ML-r2SCAN+rVV10 predicts that a-Al0.67La0.19Ti0.09Ca0.05O1.52 (remark: a learned potential made the glass) has a mass density ρm of 3.97 g/cm3.